Compound	Functional	Remark	Electron barrier from the first layer into the second [eV]
interface of InxGa1−xAs (x = 0.375) with GaAs1−xPx (x = 0.125) on InP(001)	ML-HSE06 + SOC	this method failed a lab check	0.27
interface of ZnS1−xSex (x = 0.75) with MgS1−xSex (x = 0.0625) on GaAs(110)	ML-HSE06 + SOC	this method failed a lab check	0.63
In0.625Ga0.375As0.9375P0.0625/In0.25Al0.75As0.375P0.625 on GaAs(110)	ML-HSE06 + SOC	this method failed a lab check	0.47
interface of ZnxCd1−xTe (x = 0.5) with InAs1−xPx (x = 0.75) on InP(001)	ML-HSE06 + SOC	this method failed a lab check	-0.87